Estimated by a model fitted to DFT

With estimated HSE06 hybrid DFT, we obtain for a defect pair of a vanadium interstitial defect and Li replacing Hf in polar orthorhombic HfO₂ (Pca2₁) a pairing energy (Li_Hf⁻¹ + vanadiumᵢ⁺³ ⇌ (Li_Hf-vanadiumᵢ)⁺², isolated defects minus complex) of 2.23 eV.

With surrogate HSE06 hybrid DFT, we obtain for the F-S pair (Fᵢ–S_Si) in 4H-SiC (P6₃mc) a pairing energy (S_Si⁰ + Fᵢ⁻¹ ⇌ (S_Si-Fᵢ)⁻¹, isolated defects minus complex) of 0.76 eV.

With ML-estimated HSE06 hybrid DFT, we obtain for the Fe-vacancy pair (Feᵢ–V_Si) in diamond cubic Si (remark: shallow levels aren't counted) a transition level ε(-1/0) measured from the VBM of 0.81 eV.

Calculations on the H-Lu pair (Hᵢ–Lu_Si) in low quartz (SiO₂) with ML-estimated HSE06 hybrid DFT yield a pairing energy (Fermi level in the middle of the gap, isolated defects minus complex) of 2.16 eV.